- Cu2ZnGaTe4 in P4_2/mmc, #131: ML-DFT-r2SCAN plasma energy ħω_p 2.78 eV
- BaMg2Y in Cmcm: ML-DFT-r2SCAN plasma energy ħω_p 2.41 eV